Estimates for ideal, clean interfaces

Compound	Functional	Remark	Work of separation [J/m²]
monoclinic NbAs2(20-1) on top of rock-salt LuN(100)	ML-r²SCAN+rVV10	this method failed a lab check: work of separation	1.31
cubic PrB6(111) on top of hexagonal Pd2Ge(11-21)	ML-r²SCAN+rVV10	-	1.87
P2/c ScNbO4(010) on P42/mnm MnF2(100)	ML-r²SCAN+rVV10	-	0.9
AuCu3-type TmIn3(100) on top of orthorhombic RuAs2(101)	ML-r²SCAN+rVV10	this method failed a lab check: work of separation	2.47
antifluorite Na2Te(111) on top of rhombohedral Th3N4(0001)	ML-r²SCAN+rVV10	-	0.39
orthorhombic Zr2Se(100) on top of cubic LaZn(110)	ML-r²SCAN+rVV10	-	1.65
orthorhombic HfGeTe4(010) on top of cubic ZnS(110)	ML-r²SCAN+rVV10	-	0.33
tetragonal ZnF2(100) on top of orthorhombic Na2PtO2(010)	ML-r²SCAN+rVV10	-	1.1
F-43m GaN(110) on I4/mmm SnF4(001)	ML-r²SCAN+rVV10	-	0.39
Zr(0001) on BeO(10−10) (wurtzite structure)	ML-r²SCAN+rVV10	this method failed a lab check: a work of adhesion's change between two substrates	1.24
hexagonal Cd(0001) on top of cubic Li2Se(111)	ML-r²SCAN+rVV10	this method failed a lab check: work of separation	0.4
Imm2 Cu2SnTe3(101) on P-3m1 CaMg2As2(0001)	ML-r²SCAN+rVV10	this method failed a lab check: work of separation	0.94
P42/mnm IrO2(100) on R-3c LaCuO3(11-20)	ML-r²SCAN+rVV10	-	3.3
tetragonal Nb21S8(100) on top of hexagonal Nb3S4(11-20)	ML-r²SCAN+rVV10	-	2.18
cubic TaC(100) on top of cubic NaF(100)	ML-r²SCAN+rVV10	this method failed a lab check: work of separation	1.12
tetragonal Mo5Ge3(101) on top of pyroxene-type BiGaO3(001)	ML-r²SCAN+rVV10	this method failed a lab check: work of separation	1.75
Sb(0001)/Sn-ended Zr2SnC(0001) interface	ML-r²SCAN+rVV10	this method has passed no lab check, and failed one on pairs that react	0.81
P4/nmm NdSF(001) on F-43m AlAs(110)	ML-r²SCAN+rVV10	-	0.81
hexagonal MgTe(10-10) on top of monoclinic BiO2(111)	ML-r²SCAN+rVV10	-	1.55
δ-NbN(100) on top of orthorhombic NbB(001)	ML-r²SCAN+rVV10	-	3.48
hexagonal PbI2(0001) on top of orthorhombic La2TiO5(100)	ML-r²SCAN+rVV10	-	0.35
rock-salt NaI(100) on top of SiC(110) [F-43m]	ML-r²SCAN+rVV10	-	0.64
Al(111)/TiAl-ended Ti3AlC(111) interface	ML-r²SCAN+rVV10	this method has passed no lab check, and failed one on pairs that react	3.23
P6/mmm ZrB2(11-20) on Fd-3m Ge(111)	ML-r²SCAN+rVV10	this method failed a lab check: work of separation	2.71
R-3m TlBiS2(10-14) on P42/mnm TiO2(101)	ML-r²SCAN+rVV10	-	0.78
La(111)/Al-ended Nb2AlC(0001) interface	ML-r²SCAN+rVV10	this method has passed no lab check, and failed one on pairs that react	2.47
P-6m2 WC(10-10) on P-3m1 BaMg2Sb2(0001)	ML-r²SCAN+rVV10	this method failed a lab check: work of separation	1.37
rock-salt InTe(100) on top of cubic CuI(110)	ML-r²SCAN+rVV10	this method failed a lab check: work of separation	0.33
P4/mbm Nb3B2(110) on I4/mmm Bi2O2Te(103)	ML-r²SCAN+rVV10	this method failed a lab check: work of separation	3.12
cubic Ca(110) on top of bcc W(111)	ML-r²SCAN+rVV10	-	2.41
hexagonal Nb4AlC3(0001) on top of tetragonal Ta2Ni(211)	ML-r²SCAN+rVV10	-	4.7
Pm-3m TiRu(100) on R-3c Ti2O3(0001)	ML-r²SCAN+rVV10	-	2.79